Approximate values from a learned model for known or invented materials (not first-principles results).

Calculations on P21/c TaON(100) on R-3c AlF3(0001), fit 3 with ML-r²SCAN+rVV10 with HSE06 band edges yield a valence-band edge of the film above that of the substrate of 4.1 eV.

With ML-r²SCAN+rVV10 with HSE06 band edges, we obtain for P63/mmc Ru(10-11) on P63mc InN(10-10) (remark: this method failed a lab check) a barrier height Φ_Bn of -0.7 eV.

Calculations on BeAgLaP2 (P3m1) with ML-r²SCAN yield an ε_inf of 14.

Calculations on the Mn_Zn defect in ZnEr2S4 (Pnma) with an ML model of the study of a defect (r²SCAN, against HSE06's band edges, with one trapped carrier's self-interaction removed) (remark: further charges may be stable) yield an E_form (mid-gap Fermi level, growth conditions favoring the defect) of -0.1 eV.

With ML-r²SCAN+rVV10 with HSE06 band edges, we obtain for the Se_i defect in Cd3ZnSe4 (P-43m) (remark: further charges may be stable) a transition level ε(1+/0) measured from the VBM of 0.4 eV.

Calculations on the GaN–a-B0.8Sn0.2O1.6 interface with ML-r²SCAN with hybrid band edges (remark: a learned potential made the glass; this method failed a lab check) yield a conduction-band edge of the insulator above that of the semiconductor of 1.9 eV.

With ML-r²SCAN, we obtain for a neutral Tb vacancy in TbRhMg2 (Cmcm) (Tb-rich) a formation enthalpy of 3.0 eV.

Calculations on YGe deposited on GaN(000-1) with ML-r²SCAN with HSE06 band edges (remark: this method failed a lab check) yield a barrier height Φ_Bn of 0.7 eV.